Predictions of a model fitted to DFT.

Ni4OF6 (P42/nmc) was studied in ML-r2SCAN shifted to the HSE06 gap, where its threshold energy for direct absorption of 10 per micrometer equals 5.88 eV.

Within ML-r2SCAN+rVV10 shifted to the HSE06 gap, RaAl$_2$Cl$_8$ (P2, no. 3) is found to have a threshold energy for direct absorption of 10 per micrometer of 7.71 eV.

Within ML-r2SCAN+rVV10 shifted to the HSE06 gap, InSiTe$_3$ (P-31m, no. 162) is found to have a threshold energy for direct absorption of 10 per micrometer of 1.89 eV.

Within ML-r2SCAN+U shifted to the HSE06 gap, BaMnAs$_2$O$_8$ (C2/m, no. 12) is found to have a threshold energy for direct absorption of 10 per micrometer of 4.10 eV.